Task: estimate the ML model of a dielectric-dependent hybrid + spin-orbit coupling result for the β-Al0.75In0.5Ga0.75O3–β-In0.25Al0.75GaO3 heterointerface on β-Al0.5Ga1.5O3(010) (remark: this method failed a lab check).
Answer: VBO (β-Al0.75In0.5Ga0.75O3 − β-Al0.75In0.25GaO3) 0.05 eV

Q: What does an ML model of a dielectric-dependent hybrid + spin-orbit coupling give for the PbTiO3–KNb0.75Ta0.25O3 heterointerface on NaSbO3(001) (remark: this method failed a lab check)?
A: The VBO (PbTiO3 − KTa0.25Nb0.75O3) is 1.36 eV.

Task: estimate the ML model of a dielectric-dependent hybrid + spin-orbit coupling result for the Ba0.5Pb0.5Hf0.5Sn0.5O3–Pb0.5Sr0.5HfO3 heterointerface on SrTiO3(001) (remark: this method failed a lab check).
Answer: VBO (Ba0.5Pb0.5Hf0.5Sn0.5O3 − Sr0.5Pb0.5HfO3) -0.49 eV

Task: estimate the ML model of a dielectric-dependent hybrid + spin-orbit coupling result for the Pb0.5Sr0.5SnO3–Na0.5K0.5SbO3 heterointerface on KTaO3(001) (remark: this method failed a lab check).
Answer: VBO (Sr0.5Pb0.5SnO3 − K0.5Na0.5SbO3) 1.04 eV

Q: What does an ML model of a dielectric-dependent hybrid + spin-orbit coupling give for K0.5Na0.5NbO3/NaSbO3 on GdScO3(001) (remark: this method failed a lab check)?
A: The VBO (K0.5Na0.5NbO3 − NaSbO3) is 0.65 eV.

Q: What does an ML model of a dielectric-dependent hybrid + spin-orbit coupling give for the β-Ga1.75In0.25O3–β-Ga0.5Al1.5O3 heterointerface on β-Ga2O3(010) (remark: this method failed a lab check)?
A: The VBO (β-In0.25Ga1.75O3 − β-Al1.5Ga0.5O3) is 0.09 eV.

Q: What does an ML model of a dielectric-dependent hybrid + spin-orbit coupling give for Sr0.5Pb0.5TiO3/NaSbO3 on Sr0.5Ca0.5SnO3(001) (remark: this method failed a lab check)?
A: The VBO (Sr0.5Pb0.5TiO3 − NaSbO3) is 1.68 eV.

Q: What does an ML model of a dielectric-dependent hybrid + spin-orbit coupling give for the La0.5Bi0.5Al0.75Sc0.25O3–CaZrO3 heterointerface on SrTiO3(001) (remark: this method failed a lab check)?
A: The VBO (La0.5Bi0.5Al0.75Sc0.25O3 − CaZrO3) is 0.69 eV.

Task: estimate the ML model of a dielectric-dependent hybrid + spin-orbit coupling result for LaInO3/BaSnO3 on BaHf0.75Ti0.25O3(001) (remark: this method failed a lab check).
Answer: VBO (LaInO3 − BaSnO3) 0.59 eV

Task: estimate the ML model of a dielectric-dependent hybrid + spin-orbit coupling result for the SrSnO3–BaZrO3 heterointerface on LaScO3(001) (remark: this method failed a lab check).
Answer: VBO (SrSnO3 − BaZrO3) -0.23 eV

Task: estimate the ML model of a dielectric-dependent hybrid + spin-orbit coupling result for the PbSn0.25Zr0.75O3–PbZrO3 heterointerface on Ba0.5Sr0.5Zr0.75Ti0.25O3(001) (remark: this method failed a lab check).
Answer: VBO (PbZr0.75Sn0.25O3 − PbZrO3) -0.10 eV

Q: What does an ML model of a dielectric-dependent hybrid + spin-orbit coupling give for PbHf0.25Ti0.75O3/KTaO3 on GdScO3(001) (remark: this method failed a lab check)?
A: The VBO (PbHf0.25Ti0.75O3 − KTaO3) is 1.07 eV.

Task: estimate the ML model of a dielectric-dependent hybrid + spin-orbit coupling result for the β-Ga1.25Al0.75O3–β-Ga0.5Al1.5O3 heterointerface on β-Al0.5Ga1.5O3(−201) (remark: this method failed a lab check).
Answer: VBO (β-Al0.75Ga1.25O3 − β-Al1.5Ga0.5O3) 0.26 eV

Q: What does an ML model of a dielectric-dependent hybrid + spin-orbit coupling give for the NaSbO3–Sr0.5Ba0.5HfO3 heterointerface on LaScO3(001) (remark: this method failed a lab check)?
A: The VBO (NaSbO3 − Ba0.5Sr0.5HfO3) is -0.07 eV.

Task: estimate the ML model of a dielectric-dependent hybrid + spin-orbit coupling result for the BiScO3–LaY0.5Al0.5O3 heterointerface on BaSnO3(001) (remark: this method failed a lab check).
Answer: VBO (BiScO3 − LaAl0.5Y0.5O3) 0.67 eV

Q: What does an ML model of a dielectric-dependent hybrid + spin-orbit coupling give for β-Al0.5Ga1.5O3/β-Al0.5In0.5GaO3 on β-Al1.25In0.25Ga0.5O3(001) (remark: this method failed a lab check)?
A: The VBO (β-Al0.5Ga1.5O3 − β-Al0.5In0.5GaO3) is -0.27 eV.

Q: What does an ML model of a dielectric-dependent hybrid + spin-orbit coupling give for the Na0.5K0.5SbO3–BaTi0.75Hf0.25O3 heterointerface on LaAl0.25Sc0.75O3(001) (remark: this method failed a lab check)?
A: The VBO (K0.5Na0.5SbO3 − BaHf0.25Ti0.75O3) is -0.48 eV.

Task: estimate the ML model of a dielectric-dependent hybrid + spin-orbit coupling result for La0.5Bi0.5Al0.5Sc0.5O3/SrSn0.5Ge0.5O3 on KNbO3(001) (remark: this method failed a lab check).
Answer: VBO (La0.5Bi0.5Al0.5Sc0.5O3 − SrSn0.5Ge0.5O3) 1.03 eV

Q: What does an ML model of a dielectric-dependent hybrid + spin-orbit coupling give for the β-Ga1.75In0.25O3–β-In0.5Al1.5O3 heterointerface on β-AlIn0.25Ga0.75O3(001) (remark: this method failed a lab check)?
A: The VBO (β-In0.25Ga1.75O3 − β-Al1.5In0.5O3) is 0.27 eV.

Q: What does an ML model of a dielectric-dependent hybrid + spin-orbit coupling give for the SrSnO3–NaNbO3 heterointerface on KTaO3(001) (remark: this method failed a lab check)?
A: The VBO (SrSnO3 − NaNbO3) is -0.71 eV.

Task: estimate the ML model of a dielectric-dependent hybrid + spin-orbit coupling result for PbZr0.5Sn0.5O3/LaScO3 on PrScO3(001) (remark: this method failed a lab check).
Answer: VBO (PbZr0.5Sn0.5O3 − LaScO3) 0.66 eV

Task: estimate the ML model of a dielectric-dependent hybrid + spin-orbit coupling result for the Ag0.5K0.5TaO3–SrTi0.75Hf0.25O3 heterointerface on KNbO3(001) (remark: this method failed a lab check).
Answer: VBO (K0.5Ag0.5TaO3 − SrHf0.25Ti0.75O3) 0.11 eV

Task: estimate the ML model of a dielectric-dependent hybrid + spin-orbit coupling result for the β-In0.5Al0.5GaO3–β-Ga1.5In0.5O3 heterointerface on β-Ga2O3(−201) (remark: this method failed a lab check).
Answer: VBO (β-Al0.5In0.5GaO3 − β-In0.5Ga1.5O3) 0.08 eV

Q: What does an ML model of a dielectric-dependent hybrid + spin-orbit coupling give for the β-AlGaO3–β-Sc0.5Lu0.25Ga1.25O3 heterointerface on β-AlGaO3(001) (remark: this method failed a lab check)?
A: The VBO (β-AlGaO3 − β-Sc0.5Lu0.25Ga1.25O3) is -0.29 eV.

Task: estimate the ML model of a dielectric-dependent hybrid + spin-orbit coupling result for the β-In0.5Al1.5O3–β-In0.5Al0.5GaO3 heterointerface on β-Ga2O3(001) (remark: this method failed a lab check).
Answer: VBO (β-Al1.5In0.5O3 − β-Al0.5In0.5GaO3) -0.50 eV

Task: estimate the ML model of a dielectric-dependent hybrid + spin-orbit coupling result for the Ag0.5K0.5NbO3–Bi0.5La0.5GaO3 heterointerface on SrTiO3(001) (remark: this method failed a lab check).
Answer: VBO (K0.5Ag0.5NbO3 − La0.5Bi0.5GaO3) -0.18 eV

Q: What does an ML model of a dielectric-dependent hybrid + spin-orbit coupling give for the NaSbO3–BaTi0.5Zr0.5O3 heterointerface on KTaO3(001) (remark: this method failed a lab check)?
A: The VBO (NaSbO3 − BaZr0.5Ti0.5O3) is -0.56 eV.

Task: estimate the ML model of a dielectric-dependent hybrid + spin-orbit coupling result for β-Al0.5In0.25Ga1.25O3/β-Al0.75Ga1.25O3 on β-Al0.25Ga1.75O3(−201) (remark: this method failed a lab check).
Answer: VBO (β-Al0.5In0.25Ga1.25O3 − β-Al0.75Ga1.25O3) 0.28 eV

Task: estimate the ML model of a dielectric-dependent hybrid + spin-orbit coupling result for the Ba0.5Ca0.5Zr0.75Hf0.25O3–PbHfO3 heterointerface on SrTiO3(001) (remark: this method failed a lab check).
Answer: VBO (Ba0.5Ca0.5Zr0.75Hf0.25O3 − PbHfO3) -1.18 eV

Q: What does an ML model of a dielectric-dependent hybrid + spin-orbit coupling give for the β-AlGaO3–β-Al0.75In0.5Ga0.75O3 heterointerface on β-Al0.75Ga1.25O3(010) (remark: this method failed a lab check)?
A: The VBO (β-AlGaO3 − β-Al0.75In0.5Ga0.75O3) is -0.11 eV.

Q: What does an ML model of a dielectric-dependent hybrid + spin-orbit coupling give for the Ba0.5Sr0.5Sn0.25Ge0.75O3–KNbO3 heterointerface on YLuO3(001) (remark: this method failed a lab check)?
A: The VBO (Ba0.5Sr0.5Sn0.25Ge0.75O3 − KNbO3) is 0.05 eV.

Q: What does an ML model of a dielectric-dependent hybrid + spin-orbit coupling give for BiScO3/PbZr0.25Ge0.75O3 on LSAT(001) (remark: this method failed a lab check)?
A: The VBO (BiScO3 − PbZr0.25Ge0.75O3) is 0.24 eV.